# A fitted model's guesses for materials that may not exist (not simulated directly)

Within ML-r²SCAN+rVV10, Zn3Al2GeSe8 (P-4, no. 81) (temperature: 300) is found to have an isotropic average of the lattice thermal conductivity tensor at 300 K without isotopic disorder (phonon Boltzmann equation, r2SCAN meta-GGA) of 6.9 W/(m K).